Estimates, from a fitted model

Each compound, then its ML-estimated atomic volume Ω [Å³]
Sm$_{13}$V$_7$S$_{16}$O$_{15}$ = 16.25
Na$_2$BrO = 20.0
FeCoAs$_2$HPbO$_9$ = 12.24
Al2B28Si5Tm2Yb3 = 10.29
H22Pb2I7N3O7 = 15.61
NdW2O9 = 15.09
Bi$_2$Tl$_2$P$_7$HO$_{24}$ = 13.18
RbH4N3C7O = 11.85
Cs$_3$VCS$_8$ = 28.9
K$_2$Sr$_3$Mn$_2$P$_6$S$_{21}$ = 23.7
Yb$_2$MoC$_3$ (Pbam) = 13.43
Ba1.92Nd0.04Ce0.008Y0.032MgGe2O7 = 16.14
CaTiSeO$_6$ = 12.08
In2B3HO8 = 10.06
H$_4$C$_6$SBrCl$_3$O$_2$ = 15.37
Mn$_2$TeO$_6$ (Pbcn) = 10.88